Task: estimate the ML-r²SCAN+rVV10 with HSE06 band edges result for the ZrMo2O8 (11-1)/ZnTe (100) interface.
Answer: valence band offset E_v(ZrMo2O8) − E_v(ZnTe) -3.89 eV

Q: What does ML-r²SCAN+rVV10 with HSE06 band edges give for the CaO (100)/Sr2PdO3 (001) interface?
A: The valence band offset E_v(CaO) − E_v(Sr2PdO3) is -0.82 eV.

Task: estimate the ML-r²SCAN+rVV10 with HSE06 band edges result for the XeF4 (100)/Zn2SnO4 (010) [spinel (110)] interface.
Answer: valence band offset E_v(XeF4) − E_v(Zn2SnO4) -0.99 eV

Q: What does ML-r²SCAN+rVV10 with HSE06 band edges give for the RuGa2 (010)/InTaO4 (010) interface?
A: The valence band offset E_v(RuGa2) − E_v(InTaO4) is 3.90 eV.

Task: estimate the ML-r²SCAN+rVV10 with HSE06 band edges result for the SrAl4O7 (110)/Ba2Bi2O5 (100) interface.
Answer: valence band offset E_v(SrAl4O7) − E_v(Ba2Bi2O5) -1.50 eV

Task: estimate the ML-r²SCAN+rVV10 with HSE06 band edges result for the PbS (100)/MgCN2 (01-12) interface.
Answer: valence band offset E_v(PbS) − E_v(MgCN2) 1.75 eV

Q: What does ML-r²SCAN+rVV10 with HSE06 band edges give for the cubic GaN (110)/Lu2Sn2O7 (110) interface?
A: The valence band offset E_v(GaN) − E_v(Lu2Sn2O7) is 1.33 eV.

Task: estimate the ML-r²SCAN+rVV10 with HSE06 band edges result for Fm-3m CsF(100) on Cmce BaSiN2(010).
Answer: valence band offset E_v(CsF) − E_v(BaSiN2) -4.80 eV

Task: estimate the ML-r²SCAN+rVV10 with HSE06 band edges result for the RbSmO2 (10-14)/Cu3NbSe4 (110) interface (remark: 4f levels left out).
Answer: valence band offset E_v(RbSmO2) − E_v(Cu3NbSe4) -0.82 eV

Q: What does ML-r²SCAN+rVV10 with HSE06 band edges give for the K2Te (111)/ZnSiO3 (110) interface?
A: The valence band offset E_v(K2Te) − E_v(ZnSiO3) is 3.47 eV.

Q: What does ML-r²SCAN+rVV10 with HSE06 band edges give for P21/c La2SiO5(100) on P-62m SrP(10-10)?
A: The valence band offset E_v(La2SiO5) − E_v(SrP) is -3.80 eV.

Task: estimate the ML-r²SCAN+rVV10 with HSE06 band edges result for the hexagonal CdS (11-20)/BeSiN2 (010) interface.
Answer: valence band offset E_v(CdS) − E_v(BeSiN2) 0.93 eV

Task: estimate the ML-r²SCAN+rVV10 with HSE06 band edges result for P4/nmm AcOBr(001) on Fm-3m MnSe(100).
Answer: valence band offset E_v(AcOBr) − E_v(MnSe) -2.97 eV

Q: What does ML-r²SCAN+rVV10 with HSE06 band edges give for the Si2CN4 (100)/CuBSe2 (101) interface?
A: The valence band offset E_v(Si2CN4) − E_v(CuBSe2) is -2.08 eV.

Q: What does ML-r²SCAN+rVV10 with HSE06 band edges give for the BaTi2O5 (10-1)/ScAlN2 (010) [wurtzite (10-10)] interface?
A: The valence band offset E_v(BaTi2O5) − E_v(ScAlN2) is -1.55 eV.

Q: What does ML-r²SCAN+rVV10 with HSE06 band edges give for the BaMoO4 (001)/BeSe (100) interface?
A: The valence band offset E_v(BaMoO4) − E_v(BeSe) is -3.88 eV.